Source of all values: a machine-learned model estimating the named method's output, not calculations or measurements. Some random noise has been added.

The ML-r2SCAN+rVV10 data give the work of separation after relaxation for Ru(0001) on β-YF3-type YF3(001) with 8.0 atoms of Cl per square nanometre where the two meet (remark: this method failed a lab check: a work of adhesion's change between two substrates) as 0.4 J/m².
Turning to the Ta(110)/HfO2(001) (tetragonal zirconia structure) stack with Mg at a coverage of 0.90 ML between the layers (remark: not checked against measurements), the ML-r2SCAN relaxed work of separation (cost per unit area of detaching the film, with the impurity on the more favourable face) amounts to 1.0 J/m².
ML-r2SCAN+rVV10 | an overlayer of Sb(0001) on La2SiO5(100) (X1 oxyorthosilicate structure) with an amount of Cl equivalent to 1.33 ML at the buried interface (remark: this method failed a lab check: a work of adhesion's change between two substrates) | separation energy per unit area (after relaxation, impurity kept on the side that minimizes the energy) | 0.4 J/m²
The predicted relaxed work of separation (cost per unit area of detaching the film, with the impurity on the more favourable face) for Cu(111)/X1 oxyorthosilicate-type La2SiO5(100) with 0.44 ML of C between film and substrate (remark: not checked against measurements), using ML-r2SCAN, is about 0.1 J/m2.
[ML-r2SCAN] The relaxed film-substrate work of separation for CuAu(101) deposited over Cr at 1/2 monolayer coverage on tugarinovite-type MoO2(-101) (remark: not checked against measurements) is 1.49 J/m2.
ML-r2SCAN+rVV10 relaxed work of separation (cost per unit area of detaching the film, with the impurity on the more favourable face) for fluorite-type ThO2(110) coated with Cr(110), with O at a dose of 1.4e15 cm^-2 at the boundary (remark: this method failed a lab check: a work of adhesion's change between two substrates): 1.0 J/m2.
Modelling a film of Cu(001) on shcherbinaite-type V2O5(001) with 5.7e14 S atoms per square centimetre at the interface (remark: this method failed a lab check: a work of adhesion's change between two substrates) with ML-r2SCAN+rVV10, one finds that the work of separation after relaxation is 0.33 J/m².
ML-r2SCAN+rVV10 puts the relaxed work of separation (impurity left on the energetically preferred surface) for the Tl(0001)/Zr-ended 211 MAX-type Zr2SnC(0001) junction incorporating H impurities at 2.9e14 cm⁻² (remark: this method has passed no lab check, and failed one on pairs that react) at 1.83 J/m2.
Based on ML-r2SCAN, the work of separation for Bi(0001) on matlockite-type BiOCl(001) with 1.2e15 atoms/cm² of O trapped beneath the film (remark: not checked against measurements) is estimated at 0.0 J/m2.
For the Cr(110)/anti-CdI2-type Ta2C(01-11) stack with 9.2e14 Mg atoms per square centimetre between the layers (remark: not checked against measurements), the relaxed film-substrate work of separation expected from ML-r2SCAN is about 2.0 J/m2.
With exchange and correlation described by ML-r2SCAN, the work of separation for the interface between Au(001) and TiSi(110) (FeB structure) containing 13.5 atoms of Cl per square nanometre (remark: not checked against measurements) is 0.58 J/m2.
For Pt3Sn(111) on TiC(001) (rock salt structure) with a sheet density of 1.1e15 S atoms per cm² between them (remark: this method has passed no lab check, and failed one on pairs that react), the relaxed separation work expected from ML-r2SCAN+rVV10 is 0.9 J/m².
Note on an overlayer of Cu(111) on BaO-ended BaZrO3(001) (cubic perovskite structure) with 2.8 atoms of Mn per square nanometre at the buried interface (remark: not checked against measurements): work of adhesion (energy per area to part the interface into relaxed surfaces, leaving the impurity where the energy is lower) with ML-r2SCAN is 1.12 J/m².
